{"formula": "NbPd3/diamond(001)", "xc": "ML-r2SCAN with HSE06 band edges", "remark": "this method failed a lab check", "electron barrier [eV]": 4.14}
{"formula": "orthorhombic Ca1 Hf1 O3 (100)", "sg": "Pnma", "xc": "ML-r2SCAN", "ionization energy [eV]": 6.29}
{"formula": "bcc Cu", "case": "single niobium impurity atom", "xc": "ML-r2SCAN", "heat of solution from its element [eV]": 1.33}
{"formula": "In0.875Al0.125As0.75Sb0.25/AlAs0.375Sb0.625 on GaSb(001)", "xc": "ML-HSE06+SOC", "remark": "this method failed a lab check", "electron barrier from the first layer into the second [eV]": 0.92}